A fitted model's guesses for real and hypothetical materials.

| Formula | Space group | Method | Minimum plasma frequency [eV] |
|---|---|---|---|
| orthorhombic TiNi6In5 | Cmmm | ML-r2SCAN | 3.02 |
| YPdPtAl2 | P4/nmm | ML-r2SCAN | 3.43 |
| monoclinic Sb4PTeO2 | P2/m | ML-r2SCAN+rVV10 | 1.77 |
| Ta2Ga6CoCu | C2/m | ML-r2SCAN | 2.63 |
| orthorhombic Sr3Cu2Al3 | Cmcm | ML-r2SCAN | 2.01 |
| orthorhombic Ga7Ge2 | Pmna | ML-r2SCAN | 5.08 |
| SrYPt10 | Pmmm | ML-r2SCAN | 4.34 |
| tetragonal NbNi47Ge16 | I4/mmm | ML-r2SCAN | 1.50 |
| Rh5ZnAl2 | I4/mcm | ML-r2SCAN | 3.22 |
| monoclinic YPd8Hf2 | C2/m | ML-r2SCAN | 3.12 |
| rhombohedral Cr5Se4N | R-3m | ML-r2SCAN | 1.31 |
| orthorhombic ScIn | Cmcm | ML-r2SCAN | 2.86 |
| Y5ZnGa4 | P4/mmm | ML-r2SCAN | 2.62 |
| monoclinic BaAu4Zn | C2/m | ML-r2SCAN | 3.14 |
| Dy3Cu4Ge4 | Immm | ML-r2SCAN | 2.55 |
| La2Pt5Si | I4mm | ML-r2SCAN | 2.22 |